Machine-learning estimates for materials that may not exist (not first-principles results):

[ML-r2SCAN] SrLa2Ru (I4/mmm): spin polarisation at Fermi level = 1 %
[ML-r2SCAN] Nb2NiGa (P4/mmm): absorption of a small sphere in water (400 to 700 nm) = 13 μm²/μm³
[ML-r2SCAN] Mg3YbAl4 (P4/mmm): formation energy with spin-orbit coupling = -0.1 eV/atom
[ML-HSE06 with spin–orbit coupling] junction between InAlSb (In fraction 0.375) and InGaSb (In fraction 0.0625), (001) orientation, at the in-plane lattice constant of CdTe: estimated second layer's gap = 0.18 eV